These calculated values have been blurred a little, so none is exact.

The approximate HSE06 hybrid DFT functional places the [0 1 0] migration barrier for diffusion of interstitial sulfur in Al₂O₃ (aluminum(III) oxide) (C2/m, #12, θ-phase, q=-2) at about 1.76 eV.
In the case of interstitial fluorine at the interface of Si₀.₅Ge₀.₅ grown on (111)-oriented silicon (2D concentration of 0.65×10¹⁴ atoms per cm²) (remark: the alloy is an ordered stand-in), the segregation energy from bulk Si from approximate r2SCAN meta-GGA is about 0.00 eV.
Our approximate r2SCAN (VASP, relaxed) estimate of the electron SBH shift for Sb for Si in plane 4 (site 1, with 2 Ge and 2 Si as neighbours) at a contact of amorphous Ti0.50(Si,Ge)0.50 on Si0.5Ge0.5, wide sample 3 is -0.23 eV.
The entry for B in place of Ga or In at the interface of In0.25Ga0.75As on GaAs(001) (1.56×10¹⁴ per cm²) records the approximate HSE06 hybrid DFT energy to transfer the dopant from the GaAs interior to the interface as about -0.07 eV.
The conduction band step from the bottom layer to the top layer for 1L-ZrNI/1L-In2Se3-up (remark: unreliable, as it has next to no gap), according to approximate r2SCAN+rVV10 with HSE06 band edges, is about 0.96 eV.
Estimated energy barrier for migration within the (0 0 1) plane for diffusion of interstitial ruthenium in WS₂ (tungsten(IV) sulfide) (P6₃/mmc, #194, bulk 2H, q=0, unpaired electrons: 2) (approximate r2SCAN meta-GGA): about 1.10 eV.
For reference, the approximate r2SCAN+rVV10 with HSE06 band edges valence band step from the top layer to the bottom layer for WSi2N4 on HfSe3 (remark: this method failed a lab check: barrier for holes) is about 0.07 eV.
Approximate HSE06 hybrid DFT predicts the energy barrier for migration within the (0 0 1) plane for diffusion of interstitial chlorine in WS₂ (tungsten(IV) sulfide) (P6₃/mmc, #194, bulk 2H, q=-1) (remark: r2SCAN's barrier changed by -0.32 eV from the smaller supercell to the larger, so it may not be converged in the cell's size) to be about 1.45 eV.
With approximate r2SCAN+rVV10 with HSE06 band edges, the conduction band step from the bottom layer to the top layer for 1L-antimonene/1L-ZrNBr is 0.97 eV.
For Se in a void on the film side of the a-Ti₀.₅₀(Si,Ge)0.50/Si₀.₅Ge₀.₅ interface (sample 21, site 1, coordinated by 2 Ti, 3 Ge and 2 Si), the electron SBH shift expected from approximate r2SCAN (VASP, relaxed) is 0.10 eV.
The approximate r2SCAN meta-GGA functional places the 3D migration barrier for diffusion of the Ag_Au-V_Au complex in Au (gold) (Fm3̄m, #225, fcc) at 0.7 eV.
Q: What is the approximate r2SCAN meta-GGA 3D migration barrier for diffusion of the Mg_Ga-V_Ga complex in GaAs (gallium monoarsenide) (F4̄3m, #216, zinc-blende, q=-4) (remark: The guest and the vacancy have formal charges of one sign, so they may repel, and be kept together only by the definition; In r2SCAN a form with the empty site further from the guest, or the host further rearranged, lies up to 0.2 eV below the lowest compact form; The r2SCAN search in 216 sites also met a path whose top is at only about 1.8 eV)? A: about 2.1 eV.
In this work, the separation work for Cr(110) on ZrC(110) (rock salt structure) at the approximate r2SCAN+rVV10 level is about 4.35 J/m2.
What does approximate HSE06+SOC give for the valence band step from the second layer to the first layer of AlₓGa₁₋ₓSb (x = 0.875)/InAs on GaSb(001)? 0.2 eV.
The short answer is that the approximate HSE06 hybrid DFT charge-state transition level (0/−) referenced to the VBM for a hafnium dopant on an aluminum site adjacent to a zinc dopant on an aluminum site in 2H-aluminium nitride is about 5.6 eV.
Method: approximate r2SCAN meta-GGA; property: energy to transfer the dopant from the GaN interior to the interface; structure: S replacing N at the interface between In₀.₂₅Ga₀.₇₅N and the GaN(0001) substrate (2D concentration of 2.85×10¹⁴ atoms per cm²); value: about -0.48 eV.
